Properties predicted by machine learning for real and hypothetical materials

## TiV₂HgPt₂W₆ [I-42m, no. 121], (101) surface
ML-r2SCAN results
WF: 4.36 eV

## WO2(TeO3) [P21/m], (100) surface
ML-r2SCAN+rVV10 results
ionization potential: 7.40 eV

## LaY2Co [Pca21]
ML-r2SCAN results
shear modulus μ: 17.8 GPa

## GeTi₃O₈ [Cm, no. 8]
ML-r2SCAN+rVV10 results
bulk elastic modulus: 201 GPa

## HfN(100) on top of Mo₂C(010)
ML-r2SCAN+rVV10 results
remark: this method failed a lab check
ideal work of separation: 4.02 J m-2

## Ga₃InS₆ [P2₁/m, no. 11], neutral sulfur monovacancy, S-rich
ML-HSE06+D3 results
defect formation energy: 1.81 eV

## YScH2I4 [P-6m2]
ML-r2SCAN+rVV10 results
CBM effective mass: 1.95 mₑ

## Ho₃Ru₂Cu₉ [Immm, no. 71], pair of Cu_Ru and Ru_Cu antisite defects, charge: 0
ML-r2SCAN results
formation energy of a close antisite pair: -0.05 eV